# Output of a DFT surrogate for materials that may not exist

ML-r2SCAN+rVV10 run on amorphous HfO₂–BaO–ZnO–GeO₂ (73 mol% HfO₂, 12 mol% BaO, 8 mol% ZnO, 7 mol% GeO₂) (remark: a learned potential made the glass) finished: formation energy relative to the pure elements = -3.4 eV/atom
ML-r2SCAN meta-GGA run on Ga8SbAs7 (#25), Sb and Ga on each other's sites, charge: 0 finished: close anti-site pair energy = 2.2 eV
ML-r2SCAN meta-GGA run on B37Fe53Hf10 metallic glass (remark: a learned potential made the glass) finished: volumetric mass density = 8.4 g/cc
ML-r2SCAN with HSE06 band edges run on YGa2/GaN(10-10) Schottky contact (remark: this method failed a lab check) finished: barrier height ΦBn = 0.9 eV
ML-r2SCAN meta-GGA run on Ir (Fm-3m), dilute Nb solute finished: impurity solution energy relative to its pure element = -2.2 eV
ML-HSE06 hybrid DFT run on KZrWO6 (P312) finished: predicted band gap Eg = 0.4 eV
ML-r2SCAN+rVV10 run on a-In28Sb17Se55 (remark: a learned potential made the glass) finished: formation energy relative to the pure elements = -0.4 eV/atom
ML-HSE06 hybrid DFT run on ZnBeTe2 (#31), Mn substituting for Zn (Mn_Zn) (remark: further charges may be stable) finished: charge-state transition level (-1/0) referenced to the VBM = 2.1 eV
ML-HSE06 + SOC run on Hg0.375Mg0.625Te/CdS0.5Te0.5 on ZnTe(001) (remark: this method failed a lab check) finished: CBM of CdS0.5Te0.5 relative to Hg0.375Mg0.625Te = -0.4 eV
ML-r2SCAN meta-GGA run on YScAlIr3 (#65) finished: modulus of rigidity = 81 GPa
ML-r2SCAN meta-GGA run on Sr2Mg7ZnAs2 (#146) finished: plasma frequency ωp = 2.6 eV
ML-r2SCAN with hybrid band edges run on amorphous Al2Zn2O5 on top of SiGe3 (remark: a learned potential made the glass; this method failed a lab check) finished: CBM of Al2Zn2O5 relative to SiGe3 = 1.0 eV